Estimates only: a machine-learned model predicted what each named method would give, and no value below is a calculation or measurement. Some random noise has been added.

Within the ML-r2SCAN+rVV10 approximation, the relaxed work of separation for Ir(111)/baddeleyite-type ZrO₂(1̄11) with 4.5 atoms of Mg per square nanometre between film and substrate (remark: this method failed a lab check: a work of adhesion's change between two substrates) takes the value about 1.7 J/m^2.
In the case of YGa on Si(111) with a single Ta interstitial at the interface (remark: an idealized interface), the interfacial dopant segregation energy from ML-r2SCAN is -2.8 eV.
Here the binding energy (positive if they attract) (between neutral defects) for Ba on Si's site next to interstitial Cl in diamond cubic Si (Fd-3m) is given by ML-HSE06 as 1.9 eV.
Within the ML-r2SCAN approximation, the interface segregation energy for an interface between CuAl and Si(110) containing a single O interstitial (remark: an idealized interface) takes the value -1.8 eV.
For the segregation energy (negative when the best interface site is more stable than a site inside the semiconductor) for an interstitial Sc atom where Ni₃Ge (Cu3Au type) meets Si(111) (remark: an idealized interface), the ML-r2SCAN value is -2.11 eV.
For BiOCl(001) coated with Ni(001), with 5.3 F atoms per square nanometre at the boundary (remark: this method failed a lab check: a work of adhesion's change between two substrates), the ML-r2SCAN+rVV10 work of separation (relaxed, with the impurity staying on whichever surface gives the lower energy) is 0.50 J/m^2.
The entry for the silver–silver complex (Ag_{Ge}–Ag_{Ge}) in Ge (germanium) records the ML-HSE06 E_bind (isolated defects minus complex) for neutral pair from neutral constituents as 0.9 eV.
If ML-r2SCAN is used for a substitutional S atom at the interface of SiGe(001) with an overlayer of a-Nb₀.₉Ti₀.₁O₂.₄₅ (remark: an idealized interface; a learned potential made the glass), the resulting segregation energy per atom (most stable interface position minus a position inside the semiconductor) is about -1.5 eV.
Evaluating the association energy (neutral pair from neutral constituents, positive = bound) for a W–O defect pair (W(i)–O(i)) in 4H-carborundum (P6_3mc, #186) with ML-HSE06 gives 2.3 eV.
We report the ML-r2SCAN+rVV10 relaxed separation energy per unit area for the Os(0001)/CaF₂(111) boundary decorated with Si at 0.69 monolayer coverage (remark: this method failed a lab check: a work of adhesion's change between two substrates) as 0.58 J/m^2.
If ML-r2SCAN is used for Zr at an interstitial site at the junction of TiPt₃ and Si(110) (remark: an idealized interface), the resulting dopant segregation energy (best interface site relative to the semiconductor interior, negative if the interface is preferred) is about -2.3 eV.
